Machine-learned estimates follow: all values approximate what the named method would give, and none is a calculation or measurement. Some random noise has been added.

Evaluating the work of separation for tantalum(110)/yttrium fluoride (111) with 11.8 atoms of oxygen per square nanometre between film and substrate (remark: not checked against measurements) with estimated r²SCAN gives about 0.7 J m-2.
The estimated HSE complex binding energy (neutral pair from neutral constituents, > 0 is attractive) for interstitial Ag next to interstitial Ti in β-Ga2O3 (C2/m) is about -0.8 eV.
Within estimated HSE, the binding energy (positive if they attract) (between neutral defects) for gallium at the boron position adjacent to interstitial aluminum in h-boron nitride (P6_3/mmc, No. 194) comes to 2.14 eV.
System: the complex formed by H on the Si site and Sb on the Ge site in zinc-blende SiGe (F$\bar{4}$3m, chemically ordered alloy); functional: estimated HSE; association energy (neutral pair from neutral constituents, positive if bound): about 2.0 eV.
The short answer is that the estimated HSE association energy for neutral pair from neutral constituents (positive = bound) for an oxygen–chlorine defect pair (O_As–Cl_As) in zinc blende AlAs is 0.7 eV.
Q: What is the estimated r²SCAN bulk-to-interface segregation energy for an extra sodium atom between lattice sites at the interface between vanadium disilicide and germanium(111) (remark: an idealized interface)? A: about -0.4 eV.
Method: estimated r²SCAN; property: segregation energy (dopant energy at the best interface site minus that inside the semiconductor); structure: a substitutional tin atom located at the germanium(100)/trinickel silicide (Cu3Au type) boundary (remark: an idealized interface); value: -0.7 eV.
Note that the estimated r²SCAN+rVV10 interfacial work of separation for tin(100) on molybdenum diboride (10-14) with 9.6e14 atoms/cm² of aluminum where the two meet (remark: this method has passed no lab check, and failed one on pairs that react) is about 1.46 J m-2.
Density functional theory with estimated HSE puts the binding energy (positive if they attract) (between neutral defects) for Sb on S's site next to interstitial Pd in zinc-blende ZnS (F-43m) at about 2.9 eV.
